Estimates, from a fitted model

Columns: ML-estimated forbidden gap [electron volts]; ML-estimated total thermal conductivity [W/(m K)]; ML-estimated formation enthalpy [eV/atom]
HfO1.8Te0.2 | 2.98 4.11 -3.54
BFe₃O₁₅V₃Y | 2.03 3.41 -2.38
H₂MoSe₂ | 2.02 3.68 -0.29
Nb₂O₁₅Pt₂SrV₂ | 1.61 2.82 -2.18
Zn0.22Cd0.78Te | 1.61 2.53 -0.52
KLaSe₄ | 1.76 1.12 -1.40
Ba₀.₉₉Y₀.₀₁O | 4.27 1.94 -2.87
Te0.05AsS0.95 | 2.08 1.24 -0.15
B₄Ga₃LaO₁₂ (space group R32) | 6.03 4.20 -2.71
Cd₀.₉₅Zn₀.₀₅ZrS₃ | 2.06 1.59 -1.36
Se₄Y₂Zn spinel | 1.76 2.12 -1.75
GeKLaSe₄ | 2.46 0.93 -1.35
HfS₁.₆₂Se₀.₃₈ (space group P-3m1) | 1.74 5.7 -1.73
CdGd₂O₈Si₂ | 5.46 2.21 -3.22
AsCrNd₄S₉ | 1.42 0.87 -1.75
Sn₀.₄Pb₀.₆Te₀.₆Se₀.₃₅S₀.₀₅ | 0.17 0.76 -0.38
Ag₃NbSe₄ | 2.05 0.99 -0.45
Ga₀.₇Fe₁.₃O₃ | 2.17 8.4 -1.89
KNaO₄W (space group F-43m) | 5.18 1.79 -2.32
CdGe₂MnP₄ | 1.37 6.3 -0.21
CoInS₇Y₃ | 1.43 1.38 -1.70
Li2Dy2P2S9 | 2.95 1.45 -1.31
AgBi0.99Sb0.01P2S6 (space group P-1) | 1.69 0.86 -0.31
Ag₀.₉₅Na₀.₀₅I | 2.58 0.245 -0.35